ML estimates for possibly hypothetical materials (not simulated directly)

crystal & symmetry & method & linear spin-splitting coefficient of the conduction band [eV Å] \\
\hline
YInAl2S6 & C2/c & ML-r2SCAN + SOC & 0.000 \\
ZnGaF5 & Immm & ML-r2SCAN + SOC & 0.000 \\
Sr3Li4CaSc4S12 & C2/m & ML-r2SCAN + SOC & 0.000 \\
GaF3 & Fdd2 & ML-r2SCAN + SOC & 0.062 \\
Ba2AgSbO6 & P21/m & ML-r2SCAN + SOC & 0.000 \\
CsSnTeS2 & Cmme & ML-r2SCAN + SOC & 0.000 \\
Ge4Y3BiO14 & R-3m & ML-r2SCAN + SOC & 0.000 \\
C3H3I3N4 & P21/c & ML-r2SCAN + SOC & 0.000 \\
CaAl2SiO6 & C2/c & ML-r2SCAN + SOC & 0.000 \\
Li13I17 & Fmm2 & ML-r2SCAN + SOC & 0.129 \\
Ag2CdSnSeS3 & Pc & ML-r2SCAN + SOC & 0.131 \\
KCaSb & Pnma & ML-r2SCAN + SOC & 0.000 \\
C20H22N4O6 & P-1 & ML-r2SCAN + SOC & 0.000 \\
K4Be3O5 & C2/c & ML-r2SCAN + SOC & 0.000 \\
Mg2V2O7 & I-42d & ML-r2SCAN + SOC & 0.030 \\
CaYP7O20 & C2/c & ML-r2SCAN + SOC & 0.000 \\
KSb(PO3)F3 & Pbca & ML-r2SCAN + SOC & 0.000 \\
Rb8As2Se & Immm & ML-r2SCAN + SOC & 0.000 \\
Hf7Zr7Hg4O32 & P23 & ML-r2SCAN + SOC & 0.058 \\
Ca3(TeO3)2Cl2 & R3 & ML-r2SCAN + SOC & 0.187 \\
Li2Pb2Si2O7 & Imma & ML-r2SCAN + SOC & 0.000 \\
CsCa5VSe6O20 & P-1 & ML-r2SCAN + SOC & 0.000 \\
Ag3Co(BO3)2 & P-1 & ML-r2SCAN + SOC & 0.000 \\
SrRh2O4 & Pnma & ML-r2SCAN + SOC & 0.000 \\